Machine-learning estimates, not calculations

At the ML-HSE06 level, an interstitial N atom and a single In atom replacing Si on neighbouring sites in 4H-SiC [P63mc] shows a binding energy, neutral complex from neutral partners of 1.39 eV.
According to estimated HSE06, P at a site normally held by Si adjacent to the Ge-on-Si substitution in α-quartz SiO2 [P3221] has a binding energy (positive if they attract) (Ge_Si(0) + P_Si(-1) → Ge_Si–P_Si(-1)) of 1.11 eV.
According to ML-estimated HSE06, substitutional Zn on the Al site immediately neighbouring B at a site normally held by Al in alpha-Al2O3 [R-3c] has a E_B (neutral) of 0.65 eV.
According to ML-HSE06, the 1NN complex of a single Ge vacancy with the Ge vacancy in alpha-quartz GeO2 has a binding energy of the complex formed via v_Ge(-1) + v_Ge(0) → v_Ge–v_Ge(-1) of 2.45 eV.
At the surrogate HSE06 level, a complex of Br replacing a N atom and a missing Al atom in wurtzite AlN [P63mc] shows a binding energy for Br_N(+2) + v_Al(-2) → Br_N–v_Al(0) of 4.47 eV.
At the ML-estimated HSE06 level, a single Ta atom replacing B and Be occupying one B site side by side in bulk hexagonal BN shows a binding energy at E_F = mid-gap of 1.71 eV.
At the estimated HSE06 level, Na substituting for Hf next to substitutional W on the Hf site in ferroelectric orthorhombic HfO2 shows a defect-pair binding energy for Na_Hf(-3) + W_Hf(+2) → Na_Hf–W_Hf(-1) of 1.48 eV.
According to surrogate HSE06, Mn on Ga's site next to Mo on Ga's site in hexagonal GaN has a binding energy of the complex formed via Mn_Ga(-1) + Mo_Ga(+1) → Mn_Ga–Mo_Ga(0) of 0.73 eV.
At the estimated HSE06 level, a complex of F at an interstitial site and Sc at a site normally held by Zr at nearest-neighbour separation in HfZrO4 [Pc] (an ordered alloy) shows a neutral binding energy of 0.97 eV.
At the surrogate HSE06 level, a nearest-neighbor pair of a Li_Zr substitution and iron on the zirconium site in monoclinic ZrO2 shows a binding energy evaluated at the conduction band's bottom of -0.94 eV.
At the estimated HSE06 level, the I-on-N substitution next to an interstitial C atom in beta-Si3N4 [P63/m] shows a reaction energy gain for I_N(+2) + C_i(+1) → I_N–C_i(+3) of -1.24 eV.
According to ML-HSE06, one Li atom in place of a host W atom as a nearest neighbour of C at a site normally held by S in bulk 2H-WS2 has a binding energy (positive if they attract) (C_S(0) + Li_W(-1) → C_S–Li_W(-1)) of 1.06 eV.